| Crystal | Space group | System | Functional | Remark | Result |
|---|---|---|---|---|---|
| ScGa3 on InGaP2(001) | - | - | ML-r2SCAN with HSE06 band edges | this method failed a lab check | electron barrier 0.59 eV |
| Br$_3$CF$_4$In$_2$ | P422, No. 89 | - | ML-r2SCAN+rVV10 | - | mean electron effective mass 1.14 electron masses |
| FeInMg$_3$N$_4$ | P2/m, No. 10 | neutral V$_{\mathrm{N}}$ center, under nitrogen-rich conditions | ML-r2SCAN | - | formation energy 1.41 eV |
| Ga$_2$GeNa$_2$Te$_6$(010) slab | Cc, No. 9 | - | ML-r2SCAN+rVV10 | - | surface energy 0.34 J/m² |